Machine-learning estimates, not calculations

At the ML-predicted r²SCAN+rVV10 level, the InGaAs2 (100) (P-4m2) [zincblende (110)]/CaBr2 (010) (Pnnm) interface shows a work of separation of 0.3 J/m².
At the ML-predicted r²SCAN+rVV10 level, the Ru (10-11) (P6_3/mmc)/TaSi2 (10-10) (P6_422) interface shows a work of separation of 4.77 J/m².
According to ML-predicted r²SCAN+rVV10, Ce(111) on Si-ended W5Si3(110) (W5Si3 structure) (remark: this method has passed no lab check, and failed one on pairs that react) has a work of separation of 3.04 J/m².
According to ML-predicted r²SCAN+rVV10, the Pt2Ge (11-21) (P-62m)/Ru5Si3 (100) (Pbam) interface has a work of separation of 3.88 J/m².
At the ML-predicted r²SCAN+rVV10 level, K (110) on a V-terminated SrVO3 (001) (cubic perovskite structure) substrate (remark: this method has passed no lab check, and failed one on pairs that react) shows a work of separation of 1.16 J/m².
According to ML-predicted r²SCAN+rVV10, the Cu (111) (Fm-3m)/Nb3Si2 (110) (P4/mbm) interface has a work of separation of 3.62 J/m².
At the ML-predicted r²SCAN+rVV10 level, the Mo3B2 (201) (P4/mbm)/Tm (10-11) (P6_3/mmc) interface shows a work of separation of 3.76 J/m².
At the ML-predicted r²SCAN+rVV10 level, the Nb (110) (Im-3m)/Ta3B2 (100) (P4/mbm) interface shows a work of separation of 5.12 J/m².
According to ML-predicted r²SCAN+rVV10, the Hf (0001) (P6_3/mmc)/Sc2O2S (0001) (P6_3/mmc) interface (remark: this method failed a lab check: work of separation) has a work of separation of 1.83 J/m².
At the ML-predicted r²SCAN+rVV10 level, the Hf3AlN (010) (Cmcm)/V2AlC (10-10) (P6_3/mmc) interface shows a work of separation of 2.87 J/m².
According to ML-predicted r²SCAN+rVV10, the NiSi2 (111) (Fm-3m)/Na3P (0001) (P6_3/mmc) interface (remark: this method failed a lab check: work of separation) has a work of separation of 0.84 J/m².
According to ML-predicted r²SCAN+rVV10, the ThTe (110) (Pm-3m)/HgCdO2 (11-1) (C2/m) interface (remark: this method failed a lab check: work of separation) has a work of separation of 3.44 J/m².